Estimated by a model fitted to DFT

When Sc on La's site next to Se on O's site in hexagonal La2O3 (space group P-3m1) is calculated with estimated HSE06 hybrid DFT, the pair binding energy (Fermi level at the conduction band minimum, positive if bound) is 0.63 eV.
When a palladium substitutional adjacent to a selenium substitutional (Pd_Si–Se_Si) in silicon-I is calculated with estimated HSE06 hybrid DFT (remark: shallow levels aren't counted), the charge-state transition level (+/0) referenced to the VBM is 0.71 eV.